{"compound": "Lu3Si9Ir4N3", "space_group": "P-1, No. 2", "method": "ML-DFT-r2SCAN", "bulk elastic modulus [GPa]": 178}
{"compound": "iron tetraphosphide (FeP4)", "space_group": "P2_1/c, No. 14", "system": "C_P", "method": "ML-r2SCAN with HSE06 band edges", "remark": "further charges may be stable", "(−/0) CTL above the VBM [eV]": 0.8}